Surrogate-model predictions

tetragonal CoPt(101) grown on cubic KBr(110); ML-estimated r²SCAN+rVV10 (remark: this method failed a lab check: work of separation); work of separation: 0.54 J/m^2
Cmcm Sr3Sn2O7(100) on F-43m BeTe(110); ML-estimated r²SCAN+rVV10; work of separation: 0.71 J/m^2